Be2SiSe4 (space group I-4) was studied in ML-r²SCAN (remark: without LO-TO splitting), where its highest phonon wavenumber at q = 0 (without LO–TO splitting) equals 542 cm-1.
Within ML-r²SCAN, Ba3V2O3S4 (space group P63) (remark: without LO-TO splitting) is found to have a highest phonon wavenumber at q = 0 (without LO–TO splitting) of 843 cm-1.
rhombohedral BaCo$_{2}$GeO$_{6}$ (space group R$\bar{3}$c) was studied in ML-r2SCAN+U (remark: without LO-TO splitting), where its highest phonon wavenumber at q = 0 (without LO–TO splitting) equals 726 cm-1.
CuCr4VS8 (space group F-43m) was studied in ML-r2SCAN+rVV10 (remark: without LO-TO splitting), where its highest phonon wavenumber at q = 0 (without LO–TO splitting) equals 400 cm-1.
Within ML-r2SCAN+rVV10, tetragonal H$_{15}$C$_{20}$N$_{3}$O$_{2}$ (space group P4$_{2}$/n) (remark: without LO-TO splitting) is found to have a highest phonon wavenumber at q = 0 (without LO–TO splitting) of 3408 cm-1.
Within ML-r²SCAN, monoclinic Rb$_{2}$Hg(CO$_{3}$)$_{2}$ (space group C2/m) (remark: without LO-TO splitting) is found to have a highest phonon wavenumber at q = 0 (without LO–TO splitting) of 1464 cm-1.
Be5PoTe4 (space group R3m) was studied in ML-r2SCAN+rVV10 (remark: without LO-TO splitting), where its highest phonon wavenumber at q = 0 (without LO–TO splitting) equals 546 cm-1.
Within ML-r²SCAN, tetragonal La$_{2}$Ni$_{2}$In (space group P4/mbm) (remark: without LO-TO splitting) is found to have a highest phonon wavenumber at q = 0 (without LO–TO splitting) of 159 cm-1.
Within ML-r2SCAN+rVV10, triclinic Ga$_{3}$B$_{3}$Sb$_{2}$Se$_{6}$S$_{6}$ (space group P$\bar{1}$) (remark: without LO-TO splitting) is found to have a highest phonon wavenumber at q = 0 (without LO–TO splitting) of 930 cm-1.
Al4Ga2Fe3 (space group P4/mmm) was studied in ML-r²SCAN (remark: without LO-TO splitting), where its highest phonon wavenumber at q = 0 (without LO–TO splitting) equals 411 cm-1.
PtAu2ZrO5 (space group Pnma) was studied in ML-r²SCAN (remark: without LO-TO splitting), where its highest phonon wavenumber at q = 0 (without LO–TO splitting) equals 720 cm-1.
Within ML-r2SCAN+U, monoclinic Cd$_{3}$(PO$_{4}$)$_{2}$ (space group P2$_{1}$/c) (remark: without LO-TO splitting) is found to have a highest phonon wavenumber at q = 0 (without LO–TO splitting) of 1104 cm-1.
C2H3KS8O2 (space group P-1) was studied in ML-r2SCAN+rVV10 (remark: without LO-TO splitting), where its highest phonon wavenumber at q = 0 (without LO–TO splitting) equals 3291 cm-1.
Within ML-r²SCAN, tetragonal LiAlO$_{2}$ (space group I$\bar{4}$2d) (remark: without LO-TO splitting) is found to have a highest phonon wavenumber at q = 0 (without LO–TO splitting) of 791 cm-1.
Within ML-r²SCAN, trigonal KNa$_{3}$Li$_{4}$(O$_{2}$)$_{4}$ (space group P$\bar{3}$m1) (remark: without LO-TO splitting) is found to have a highest phonon wavenumber at q = 0 (without LO–TO splitting) of 902 cm-1.
Within ML-r2SCAN+rVV10, monoclinic Y$_{2}$Ag$_{2}$SnSe$_{3}$S$_{3}$ (space group P2$_{1}$) (remark: without LO-TO splitting) is found to have a highest phonon wavenumber at q = 0 (without LO–TO splitting) of 336 cm-1.
monoclinic Sr$_{2}$FeO$_{4}$ (space group P2$_{1}$/c) was studied in ML-r2SCAN+U (remark: without LO-TO splitting), where its highest phonon wavenumber at q = 0 (without LO–TO splitting) equals 742 cm-1.
Within ML-r2SCAN+U, monoclinic SrCr$_{2}$O$_{6}$ (space group C2/m) (remark: without LO-TO splitting) is found to have a highest phonon wavenumber at q = 0 (without LO–TO splitting) of 929 cm-1.
Cu2SnTeS2 (space group Imm2) was studied in ML-r²SCAN (remark: without LO-TO splitting), where its highest phonon wavenumber at q = 0 (without LO–TO splitting) equals 327 cm-1.
Within ML-r²SCAN, hexagonal MgRu$_{3}$ (space group P$\bar{6}$m2) (remark: without LO-TO splitting) is found to have a highest phonon wavenumber at q = 0 (without LO–TO splitting) of 290 cm-1.
Within ML-r²SCAN, orthorhombic Ca$_{2}$Ga$_{2}$Sn$_{2}$O$_{9}$ (space group Pbcn) (remark: without LO-TO splitting) is found to have a highest phonon wavenumber at q = 0 (without LO–TO splitting) of 766 cm-1.
rhombohedral TaTiCrCuO$_{6}$ (space group R$\bar{3}$m) was studied in ML-r2SCAN+U (remark: without LO-TO splitting), where its highest phonon wavenumber at q = 0 (without LO–TO splitting) equals 801 cm-1.
Within ML-r²SCAN, orthorhombic LaCuMg$_{2}$Se$_{4}$ (space group Cmcm) (remark: without LO-TO splitting) is found to have a highest phonon wavenumber at q = 0 (without LO–TO splitting) of 272 cm-1.
tetragonal Ag$_{2}$CaSnSe$_{4}$ (space group I$\bar{4}$) was studied in ML-r2SCAN+rVV10 (remark: without LO-TO splitting), where its highest phonon wavenumber at q = 0 (without LO–TO splitting) equals 247 cm-1.